Cu6Ge5(31-4) surface (No. 15)
functional: ML-DFT (r2SCAN)
work function Φ: 4.61 eV

Lu3As4PSe5O12 (No. 221)
functional: ML-DFT (r2SCAN)
rigidity modulus: 39.2 GPa

double perovskite La2CoFeO6 (No. 148)
functional: ML-DFT (r2SCAN)
ε∞: 6.90

Ti3Al3Si4P6(010) surface (No. 8)
functional: an ML model of the study of adsorption in HSE06+D4 (starting from r2SCAN+rVV10's structures)
energy change on hydrogen adsorption using the HSE06 hybrid functional with Grimme's D4 dispersion: -0.70 eV

Fe/ZnSe(110) interface
functional: ML-DFT (r2SCAN)
γ_int: 3.56 J m-2

AgWO4 (No. 13)
functional: ML-DFT (r2SCAN)
effective mass of electrons: 2.19 m_e

Cs3RbH4 (No. 139)
functional: ML-r2SCAN+rVV10
effective mass of electrons: 0.52 m_e

BaS(100)/SrAl4O7(100) heterojunction
functional: ML-r2SCAN+rVV10 with HSE06 band edges
valence band lineup (BaS measured from SrAl4O7): 1.85 eV

Cu5Ga2S7 (No. 5), Ga interstitial migration, path: the easiest
functional: ML-r2SCAN on a learned potential's paths
migration barrier: 0.65 eV

Zn2(LaO3)Br (R-3c)
functional: ML-hybrid DFT (HSE06)
predicted band-gap energy: 4.03 eV

Nb8AsS7 (No. 1)
functional: ML-DFT (r2SCAN)
ΔHf: -1.08 eV atom⁻¹

B3O3N (No. 26)
functional: ML-DFT (r2SCAN)
bulk elastic modulus: 268 GPa

BaAg4S3 (No. 63), Gd_Ag defect
functional: ML-r2SCAN with HSE06 band edges
remark: further charges may be stable; 4f levels left out
E(+1/0) - E_VBM: 1.03 eV

Ni2TiAl (No. 194)
functional: ML-DFT (r2SCAN)
Drude plasma frequency: 3.69 eV

TiIr2 (No. 139), Ir/Ti site exchange, charge: 0
functional: ML-DFT (r2SCAN)
formation energy of a pair of neighbouring anti-site defects: 2.20 eV

Ti2Ga3Co6Cu3As5 (No. 46)
functional: ML-DFT (r2SCAN)
rigidity modulus: 73 GPa

Hf3Pt3As4 (No. 220)
functional: ML-DFT (r2SCAN)
bulk elastic modulus: 156 GPa

Cs3KAu6S5 (No. 157)
functional: ML-r2SCAN+rVV10
predicted band-gap energy: 2.55 eV

BaTi/a-ZrO2 interface
functional: ML-DFT (r2SCAN)
remark: a learned potential made the glass; this method failed a lab check
eWF: 3.55 eV

Im-3m Na(100) on I-42d ZnGeP2(100)
functional: ML-r2SCAN+rVV10
remark: this method failed a lab check
W_sep: 1.25 J m-2

YAs on AlN(10-10)
functional: ML-r2SCAN with HSE06 band edges
remark: this method failed a lab check
n-type Schottky barrier height: 2.58 eV

CoSn(0001)/PbS(111) interface
functional: ML-r2SCAN+rVV10 with HSE06 band edges
remark: this method failed a lab check
n-type Schottky barrier height: 0.11 eV

NiRa5O6 (No. 12), Ra/Ni site exchange, charge: 0
functional: ML-DFT (r2SCAN)
formation energy of a pair of neighbouring anti-site defects: 2.52 eV

SrCu2GeS4 (No. 31)
functional: ML-hybrid DFT (HSE06)
predicted band-gap energy: 2.30 eV